Throughout this document, values are a machine-learned model's estimates of what the named functional would produce, not calculations or measurements. Some random noise has been added.

The value we adopt for the ML-estimated r2SCAN segregation energy of a substitutional Te atom at the interface that Si(111) forms with ErAu (remark: an idealized interface) is -1.70 eV.
Using ML-estimated r2SCAN, we find that the segregation energy (energy change on moving the dopant from inside the semiconductor to its most stable interface site) for the C_i defect at the junction of Ru and Ge(110) (remark: an idealized interface) is -2.9 eV.
According to ML-estimated r2SCAN, the segregation energy per dopant atom for the In-on-Si substitution at the interface of Si(110) with an overlayer of Hf2Cu (relaxed from COD 1524980) (remark: an idealized interface) equals -1.1 eV.
As for the O interstitial at the interface of Y3Ge5 (AlB2 type with ordered vacancies) on Si(111) (remark: an idealized interface), the segregation energy per atom (most stable interface position minus a position inside the semiconductor) with ML-estimated r2SCAN comes out at -0.78 eV.
For a substitutional Al atom located at the Si(111)/Ir boundary (remark: an idealized interface), the dopant segregation energy (positive if the dopant prefers the semiconductor interior to every interface site) at the ML-estimated r2SCAN level of theory is -1.56 eV.
System: an interstitial Li atom at the interface of Gd3Si5 (AlB2 type with ordered vacancies) on Ge(110) (remark: an idealized interface); functional: ML-estimated r2SCAN; segregation energy (minimum dopant energy over interface sites minus its energy within the semiconductor): about -0.82 eV.
What does ML-estimated r2SCAN give for the segregation energy (negative when the best interface site is more stable than a site inside the semiconductor) of the Y3Ge5/Si(111) interface with Be on a host lattice site (remark: an idealized interface)? -1.3 eV.
Method: ML-estimated r2SCAN; property: segregation energy (energy change on moving the dopant from inside the semiconductor to its most stable interface site); structure: interstitial Ag placed at the W (bcc)-on-Si(110) interface (remark: an idealized interface); value: about -1.99 eV.
ML-estimated r2SCAN predicts the segregation energy (best interface site versus semiconductor bulk, negative values favour pile-up) for Be on a host lattice site at the interface between Y3Si5 and SiGe(001) (remark: an idealized interface) to be about -2.1 eV.
The interfacial segregation energy for Al substituting for Si at the Si(110) face beneath a layer of MoNi3 (relaxed from COD 1522820) (remark: an idealized interface), according to ML-estimated r2SCAN, is -1.59 eV.
The ML-estimated r2SCAN functional places the segregation energy for B occupying one Si site sitting between the Ni2Si (Co2Si type) film and the SiGe(001) surface (remark: an idealized interface) at -0.9 eV.
Result for Bi on the Si sublattice at the boundary between SiGe(001) and a film of amorphous Ca0.8Ge0.2O1.2 (remark: an idealized interface; a learned potential made the glass), ML-estimated r2SCAN level, solute segregation energy (energy with the dopant at its preferred interface site less that with it in the semiconductor): 0.59 eV.
The value we adopt for the ML-estimated r2SCAN interface segregation energy of Al at an interstitial site sitting between the Cr3Si film and the SiGe(110) surface (remark: an idealized interface) is about -3.23 eV.
This section concerns Ca5Ge3 on Si(110) with substitutional N at the interface (remark: an idealized interface), whose segregation energy (negative when the best interface site is more stable than a site inside the semiconductor) in ML-estimated r2SCAN is about -2.9 eV.
For one C atom in place of a host Si atom at the Si(111) face beneath a layer of Pt (remark: an idealized interface), we find the ML-estimated r2SCAN best-site segregation energy to be -0.54 eV.
